hexagonal RhCu5 intermetallic [#191], (10-10) face
functional: ML-BEEF-vdW, on RPBE's structures
ΔE_ads of H* (DFT, BEEF-vdW): -0.31 eV

orthorhombic Ca2TbAl2ZnGa2 [#63], (010) face
functional: ML-RPBE
H adsorption energy (RPBE): -0.06 eV

triclinic magnesium rhodium antimonide MgRh5Sb6 [#2], (001) face
functional: an ML model of the study of adsorption in HSE06 (starting from r2SCAN+rVV10's structures)
oxygen adsorption energy calculated with the HSE06 hybrid functional: 0.83 eV

hexagonal lithium yttrium boride LiY27B53 [#187], (10-15) face
functional: ML-RPBE
H adsorption energy (RPBE): -1.11 eV

hexagonal yttrium nickel gallium hydride YNiGaH2 [#194], (10-12) face
functional: ML-RPBE
E_ads of OH (RPBE): -1.29 eV

SrZn8Al4 [I4/mmm], (100) surface
functional: ML-DFT (r2SCAN)
Ead of F using r²SCAN: -1.79 eV

tetragonal Zr2FeGa8 intermetallic [#123], (102) face
functional: an ML model of the study of adsorption in HSE06+D4 (starting from r2SCAN+rVV10's structures)
E_ads of CO (HSE06+D4): -1.75 eV

orthorhombic Gd6ZrGa2Co6Os2 [#63], (110) face
functional: an ML model of the study of adsorption in HSE06+D4 (starting from r2SCAN's structures)
E_ads of CH3 (HSE06+D4): -0.11 eV